ML estimates for materials that may not exist (not simulated directly).

1. cubic PbSe (111) covered by cubic TiRe (100): ML-r²SCAN+rVV10 with HSE06 band edges (remark: this method failed a lab check) electron barrier -0.41 eV
2. trigonal GeO2 (10-11) covered by orthorhombic TiSi (001): ML-r²SCAN+rVV10 with HSE06 band edges (remark: this method failed a lab check) electron barrier 0.56 eV
3. rhombohedral KNdS2 (0001) covered by tetragonal FeNi (100): ML-r²SCAN+rVV10 with HSE06 band edges (remark: this method failed a lab check; 4f levels left out) electron barrier 2.66 eV
4. cubic SrN2O6 (110) covered by hexagonal NbN (10-10), coincidence cell 2: ML-r²SCAN+rVV10 with HSE06 band edges (remark: this method failed a lab check) electron barrier 2.07 eV